Surrogate-model predictions

{"formula": "Pb(111) coating on Ga-terminated 211 MAX-type Ti2GaC(0001)", "xc": "ML-predicted r²SCAN+rVV10", "remark": "this method has passed no lab check, and failed one on pairs that react", "interface separation energy [J m-2]": 1.29}
{"formula": "Ba3P4(110) on Rh2S3(100)", "xc": "ML-predicted r²SCAN+rVV10", "work of separation per unit area [J m-2]": 1.23}
{"formula": "TiSi(110) on Co2MnSn(110)", "xc": "ML-predicted r²SCAN+rVV10", "work of separation per unit area [J m-2]": 3.1}
{"formula": "Hf(0001) on K2SO4(100)", "xc": "ML-predicted r²SCAN+rVV10", "remark": "this method failed a lab check: work of separation", "work of separation per unit area [J m-2]": 0.6}
{"formula": "Ti5Si3(0001) on CaF2(111)", "xc": "ML-predicted r²SCAN+rVV10", "remark": "this method failed a lab check: work of separation", "work of separation per unit area [J m-2]": 0.84}
{"formula": "Pm-3m ScPt3(100) on P6/mmm ZrB2(11-20)", "xc": "ML-predicted r²SCAN+rVV10", "work of separation per unit area [J m-2]": 4.4}
{"formula": "Pm-3m YZn(110) on P4/mmm BaNb7O9(001)", "xc": "ML-predicted r²SCAN+rVV10", "work of separation per unit area [J m-2]": 1.78}
{"formula": "P4/nmm CaHBr(001) on Fm-3m Rb2Se(110)", "xc": "ML-predicted r²SCAN+rVV10", "work of separation per unit area [J m-2]": 0.18}